Zn5CdO6 (C2/m) / ML-r2SCAN / high-frequency dielectric constant: 5.1